These calculated values have been blurred a little, so none is exact

anatase TiO2, mobile interstitial Ga [+3]
functional: approximate r2SCAN
activation energy for migration (in all three dimensions): 1.36 eV

cubic BN, Co atom at an interstitial site [+1], unpaired electrons: 2
functional: approximate HSE06
energy barrier for diffusion (excluding formation) (in all three dimensions): 1.42 eV

GaSb [F-43m], Si_Ga–V_Ga pair in charge state -2, zinc-blende
functional: approximate r2SCAN
energy barrier for diffusion (excluding formation) (in all three dimensions): 2.04 eV

In2O3, Be interstitial in charge state +2, bixbyite
functional: approximate HSE06
long-range migration barrier (in all three dimensions): 1.68 eV

SrTiO3 [I4/mcm], +4 state of mobile interstitial Ru, tetragonal, unpaired electrons: 2
functional: approximate HSE06
remark: The search reached its limit of time before it had tried every likely hop, so a lower path is likelier than usual; The test that the top is a first-order saddle didn't settle
migration enthalpy (in all three dimensions): 0.97 eV

Al2O3 [C2/m], Fe substituting Al and migrating via a Al vacancy in charge state -3, θ-phase, unpaired electrons: 5
functional: approximate HSE06
energy barrier for diffusion (excluding formation) (along [0 1 0]): 2.6 eV

ZnTe [F-43m], 0 state of N(i), zinc-blende, unpaired electrons: 1
functional: approximate r2SCAN
remark: The search reached its limit of time before it had tried every likely hop, so a lower path is likelier than usual
migration enthalpy (in all three dimensions): 1.04 eV

SnO2 [P42/mnm], Au in interstitial configuration with charge +3, rutile
functional: approximate r2SCAN
migration energy (along [0 0 1]): 0.52 eV